Estimates, from a fitted model

# ML-estimated static dielectric constant; ML-estimated fundamental band gap [eV]; ML-estimated characteristic Debye temperature [K]; ML-estimated melting point [kelvins]
Sr2ZnSeO6 15, 3.85, 420, 1600
Cr₄Ni₃P₆S₂₄ 9, 1.14, 284, 1000
SrZrGe₃O₉ 10, 5.16, 430, 1800
TaHfAlO₆ 22, 4.77, 548, 2100
Sr₄AlN₃O 16, 2.11, 349, 1700
HoV2PrSe8 15, 0.79, 215, 1300
Mn₃Al₂O₈ 11, 1.89, 583, 1800
Cu3Sc2Cl2O5 11, 1.93, 348, 1500
Na₂LiSi₂SbO₇ 8, 4.71, 430, 1100
Mn₄Ge₂Te₇(TeH)₂ 15, 0.91, 170, 880
LiMnSr₂O₆ 20, 1.24, 425, 1400
HoCuO₃ 15, 1.44, 421, 1700
Mg₀.₀₅₆Hf₀.₀₅₆Al₀.₈₄₃₆In₀.₀₄₄₄N 11, 4.96, 764, 2300
BaCa₄Au₂O₈ 13, 2.48, 354, 1900
In₀.₉₅Ga₀.₀₅As 15, 0.45, 246, 1100
SrCu3Ti3.6Ge0.4O12 120, 1.69, 601, 1800
Ba0.6Ca0.4TiO3 542, 3.43, 476, 1900
GaCl2.76Br0.24 4.5, 5.34, 147, 390
Gd₂BeO₄ 16, 5.84, 411, 2200
PbTi₀.₁₄Sn₀.₈₆O₃ 100, 3.47, 331, 1400
Ce0.54Ca0.46MnO3 (Pnma) 26, 1.32, 498, 1900
Mg₃B₁.₇Al₀.₃O₆ 7.7, 7.18, 766, 1700
AlNiO₄Sm 16, 3.66, 525, 2100
Sr0.4Ca0.6MnO3 37, 1.47, 585, 1900
K8Li3BiO7 10, 2.77, 286, 980
CeCoSbO₆ (Pnma) 17, 1.95, 447, 1600
Ba₂FeO₁₁PrTe₃ 16, 2.45, 294, 1400
Sc₂Ca₃F₁₂ 9, 9.38, 465, 1300
Cr₀.₄₂Mn₀.₅₈BiO₃ 45, 1.27, 337, 1500
Zr₀.₃₃Ni₀.₆₇O₁.₉₀₉₁ (P4₂/nmc) 18, 1.25, 573, 1700
BaSr₄P₄O₁₅ 10, 7.21, 427, 1700
YbTiNbO₆ 27, 3.85, 487, 2200